Estimates from a network trained on simulations for known or invented materials (not simulated directly):

We ran ML-r²SCAN on the copper molybdenum oxide Cu2Mo2O5 in Pmm2 and found that its magnitude of the spin polarisation of the Fermi-level density of states is 2.0 %.
When the magnesium chromium selenide MgCr9Se10 in P-3m1 is calculated with ML-r²SCAN, the magnitude of the spin polarisation of the Fermi-level density of states is 98.0 %.
We ran ML-r²SCAN on the cobalt tin germanide Co6Sn2Ge in Fm-3m and found that its magnitude of the spin polarisation of the Fermi-level density of states is 18.5 %.
When intermetallic Y6Zr3FeSn6 in P312 is calculated with ML-r²SCAN, the magnitude of the spin polarisation of the Fermi-level density of states is 1.4 %.
When the nickel silicide Ni5Si3 in C2/c is calculated with ML-revTPSS, the magnitude of the spin polarisation of the Fermi-level density of states is 6.0 %.
When the rubidium osmium oxide Rb3Os4O12 in P3m1 is calculated with ML-r²SCAN, the magnitude of the spin polarisation of the Fermi-level density of states is 0.5 %.
We ran ML-r²SCAN+U on the nickel lanthanum oxide NiLaO3 in Cc and found that its magnitude of the spin polarisation of the Fermi-level density of states is 99.9 %.
We ran ML-r²SCAN on Se3Ru3Ir in Cm and found that its magnitude of the spin polarisation of the Fermi-level density of states is 1.0 %.
We ran ML-r²SCAN on the magnesium cobalt selenide MgCo2Se in P4/mmm and found that its magnitude of the spin polarisation of the Fermi-level density of states is 0.0 %.
When AgCdCr4Se8 in F-43m is calculated with ML-r²SCAN, the magnitude of the spin polarisation of the Fermi-level density of states is 65.8 %.
We ran ML-r²SCAN on Hf8ScCo2Sb10Pd19 in P-42m and found that its magnitude of the spin polarisation of the Fermi-level density of states is 1.4 %.
We ran ML-r²SCAN on intermetallic ReAg6Pt in Amm2 and found that its magnitude of the spin polarisation of the Fermi-level density of states is 0.9 %.
When double perovskite IrYBa2O6 is calculated with ML-r²SCAN, the magnitude of the spin polarisation of the Fermi-level density of states is 100.0 %.
We ran ML-r²SCAN on the strontium titanium nickel arsenide SrTiNiAs2 in I-4m2 and found that its magnitude of the spin polarisation of the Fermi-level density of states is 33.0 %.
We ran ML-r²SCAN on MnSi2SrSb2 in I-42d and found that its magnitude of the spin polarisation of the Fermi-level density of states is 0.7 %.
We ran ML-PBEsol on Ba6IrPdAg2 in R3 and found that its magnitude of the spin polarisation of the Fermi-level density of states is 13.1 %.